Machine-learning estimates, not calculations

[ML-predicted HSE06] cubic BAs in F-43m, K on B's site next to Y on B's site: neutral-state association energy = 0.63 eV
[ML-estimated HSE06] wurtzite ZnO, Al on the Zn sublattice and one Li atom in an interstitial position on neighbouring sites: binding energy associated with Al_Zn(+1) + Li_i(+1) → Al_Zn–Li_i(+2) = -0.59 eV
[surrogate HSE06] sinoite (Si2N2O), nearest-neighbour configuration of the Sn-on-Si substitution and C at an interstitial site: stabilization energy of the pair in Sn_Si(0) + C_i(-1) → Sn_Si–C_i(-1) = 0.85 eV
[ML-estimated HSE06] diamond cubic Si, one Cr atom in an interstitial position and a single Na interstitial on neighbouring sites: neutral binding energy = 0.3 eV
[ML-estimated HSE06] 4H-SiC, 1NN complex of Sc on the Si sublattice with the Nb-on-Si substitution: energy released by the reaction Nb_Si(+1) + Sc_Si(-1) → Nb_Si–Sc_Si(0) = 0.72 eV
[estimated HSE06] m-ZrO2, Lu in place of one Zr atom paired with substitutional Na on the Zr sublattice: complex binding energy for total charge -1 = 0.79 eV
[surrogate HSE06] baddeleyite-type HfO2, nearest-neighbor pair of a P atom occupying a Hf site and a Li_Hf substitution: reaction energy gain for Li_Hf(0) + P_Hf(+1) → Li_Hf–P_Hf(+1) = 1.02 eV
[ML-HSE06] Cu2O in Pn-3m, Ba_Cu-Be_Cu pair: Fermi-level-dependent binding energy at the conduction band's bottom = -0.59 eV
[estimated HSE06] zinc-blende ZnSe, Mn replacing a Zn atom paired with Zr substituting for Zn: association energy for Mn_Zn(0) + Zr_Zn(+1) → Mn_Zn–Zr_Zn(+1) = 0.8 eV
[ML-estimated HSE06] bixbyite In2O3, complex of Mo substituting for In and an extra, interstitial N atom: binding energy, neutral complex from neutral partners = 1.88 eV
[ML-predicted HSE06] θ-Al2O3 in C2/m, Ba_Al-Cl_i complex: Fermi-level-dependent binding energy at mid-gap = 0.67 eV
[estimated HSE06] A-type La2O3, one Mg atom in place of a host La atom directly beside substitutional Zn on the La site: binding energy (positive if they attract) (Mg_La(0) + Zn_La(+1) → Mg_La–Zn_La(+1)) = 0.76 eV